Rough figures, taken from calculations and perturbed at random

crystal, symmetry, system, theory, remark, complex binding energy (positive means attraction) for Mg_{Si}⁰ + Li_{i}¹⁺ → (Mg_{Si}–Li_{i})¹⁺ [eV]
α-quartz SiO2, P3221, Mg on Si's site next to interstitial Li, approximate HSE, the host may rearrange around Mg_Si(0), 1.03